According to an ML model of a dielectric-dependent hybrid with spin–orbit coupling, the PbZr₀.₂₅Ti₀.₇₅O₃–strontium stannate heterointerface, coherently strained to (001)-oriented KNbO₃ (remark: this method failed a lab check) has an electron barrier from the first layer into the second of 0.39 eV. At the ML-r2SCAN+rVV10 with HSE06 band edges level, a magnesium telluride (101̄0) (P6₃mc)/sodium magnesium fluoride (010) (Pnma) junction shows a valence offset (film less substrate) of 5.31 eV. At the ML-HSE06 hybrid DFT level, a-(SiO₂)₀.₈₆₄(La₂O₃)₀.₀₉₇(Ta₂O₅)₀.₀₄ (remark: a learned potential made the glass) shows a predicted gap with tail states of 5.64 eV. At the ML-HSE06 hybrid DFT level, amorphous Si66La23Al11 oxide (remark: a learned potential made the glass) shows a predicted gap with tail states of 5.77 eV. According to ML-r2SCAN meta-GGA, the crystalline palladium–amorphous alumina interface (remark: a learned potential made the glass; this method failed a lab check) has an effective work function of 5.33 eV. At the ML-r2SCAN with HSE06 band edges level, c-BN(110) contacted by cobalt (remark: this method failed a lab check) shows an electron barrier of 3.08 eV. At the ML-r2SCAN meta-GGA level, Rh solute in Cu at 500 K shows a free energy of segregation to grain boundaries of -0.13 eV. At the ML model of a dielectric-dependent hybrid with spin–orbit coupling level, SrZrO3/La0.5Y0.5Ga0.25Sc0.75O3 on SrZr0.25Sn0.75O3(001) (remark: this method failed a lab check) shows an electron barrier from the first layer into the second of 0.95 eV. At the ML-r2SCAN+rVV10 level, CdBa₂PN (space group P2₁/m) shows a bulk modulus of 47.2 GPa. According to ML-r2SCAN meta-GGA, Ni₂Li₂InTe₄ (space group R3̄) has a predicted band gap of 0.00 eV. According to ML-r2SCAN meta-GGA, the Pd₅Mn₂V(010) surface (space group Pbam) has a work function of 4.41 eV. According to ML-r2SCAN+U, VO₅P (space group Pnma) has a bulk modulus of 61 GPa. At the ML-r2SCAN meta-GGA level, ZrTaS4 (space group C2/m) shows a predicted band gap of 0.00 eV. According to ML-r2SCAN meta-GGA, lanthanum dissolved at low concentration in W has a heat of solution from its element of 4.82 eV. At the ML-r2SCAN+U and HSE06 level, CaLa2Cr2Ti2O12 (space group C2) shows a static permittivity of 89. According to ML-r2SCAN meta-GGA, ReRh₂Si (space group P4₂/mmc) has a shear modulus of 112 GPa. At the ML-r2SCAN+rVV10 with HSE06 band edges level, monolayer GaTe on Zn(10-10) (remark: this method failed a lab check) shows an electron barrier of 0.70 eV. According to ML-r2SCAN meta-GGA, NiMo₂Cr (space group R3̄m) has a plasma frequency of 4.13 eV. At the ML-r2SCANh level, Cu2GaCsS4 (space group I-4) (remark: without LO-TO splitting) shows a top optical phonon of 368 cm-1. At the ML model of an optimally tuned hybrid with spin-orbit coupling level, ZrZn₂O₄ (space group R3̄) shows a predicted band gap of 5.79 eV. At the ML-r2SCAN+D3 level, amorphous Sb34As12S54 (remark: a learned potential made the glass) shows a formation energy of -0.16 eV/atom. According to ML-r2SCAN+D3, amorphous Ge18Si20S29Te33 (remark: a learned potential made the glass) has a formation energy of -0.22 eV/atom. At the ML-r2SCAN+rVV10 level, amorphous Si81Ni11Na8 oxide (remark: a learned potential made the glass) shows a density of 2.41 g/cm³. At the ML-r2SCAN meta-GGA level, IrYSi (space group Pnma) shows a bulk modulus of 154 GPa.